ML-r2SCAN predicts that TiMgLaSi3N7 in P2_1 has an n-type DOS effective mass of 4.7 mₑ.
ML-r2SCAN+rVV10 predicts that CHAgO2 in Pccn has an n-type DOS effective mass of 2.9 mₑ.